{"formula": "rhombohedral TlCeSe₂", "sg": "R3̄m, No. 166", "xc": "ML-r²SCANh", "predicted band gap [eV]": 1.79}
{"formula": "triclinic ZnPd(BO₃)₂", "sg": "P1̄, No. 2", "xc": "ML-r²SCAN+U", "predicted band gap [eV]": 1.54}
{"formula": "tetragonal KNa₂BN₂", "sg": "I4/mmm, No. 139", "xc": "ML-r²SCAN", "predicted band gap [eV]": 2.41}
{"formula": "rhombohedral CoSnAs", "sg": "R3̄m, No. 166", "xc": "ML-PBEsol", "predicted band gap [eV]": 0.00}
{"formula": "Co2Rh2PdPt2", "sg": "C2/m", "xc": "ML-r²SCAN", "predicted band gap [eV]": 0.00}
{"formula": "cubic Co₇Sb₈", "sg": "Fm3̄m, No. 225", "xc": "ML-r²SCAN", "predicted band gap [eV]": 0.00}
{"formula": "ZrNb2LuTe6", "sg": "I4/mmm", "xc": "ML-r²SCAN+rVV10", "predicted band gap [eV]": 0.00}
{"formula": "monoclinic Y₃RuGe₃", "sg": "C2/m, No. 12", "xc": "ML-r²SCAN", "predicted band gap [eV]": 0.00}
{"formula": "monoclinic AlSnTeMoS₄", "sg": "P2₁/c, No. 14", "xc": "ML-r²SCAN+rVV10", "predicted band gap [eV]": 0.40}
{"formula": "Y4ZrAl10Ag", "sg": "Cmcm", "xc": "ML-r²SCAN", "predicted band gap [eV]": 0.00}
{"formula": "tetragonal MgPuMn₄Al₄", "sg": "P4/mmm, No. 123", "xc": "ML-r²SCAN", "predicted band gap [eV]": 0.00}
{"formula": "trigonal Zn₂Bi₁₀Te₁₆Rh₃", "sg": "P3̄m1, No. 164", "xc": "ML-r²SCAN+rVV10", "predicted band gap [eV]": 0.00}
{"formula": "triclinic Mg₂NbN₃", "sg": "P1̄, No. 2", "xc": "ML-r²SCAN+rVV10", "predicted band gap [eV]": 1.60}
{"formula": "tetragonal Ge₃VO₂", "sg": "P4/mmm, No. 123", "xc": "ML-r²SCAN", "predicted band gap [eV]": 0.00}
{"formula": "rhombohedral NiIn₂GeO₆", "sg": "R3, No. 146", "xc": "ML-r²SCAN+rVV10", "predicted band gap [eV]": 1.64}
{"formula": "monoclinic Cs₇Li₇Be₁₄NbI₃₁Br₁₄", "sg": "Pm, No. 6", "xc": "ML-r²SCAN+rVV10", "predicted band gap [eV]": 1.19}